Estimates, from a fitted model

Table. ML-estimated characteristic Debye temperature [kelvin].
Co3La 220
Cd1.6Ba0.4Nb3As2O2 293
Nb7Rh3B8 606
ErSi2 330
Tb2SrCrO6 427
Cu2HgTe3 164
LaSr0.84Ca0.16NiO4 403
Be3Fe1.9Al0.1Si6O18 (No. 192) 700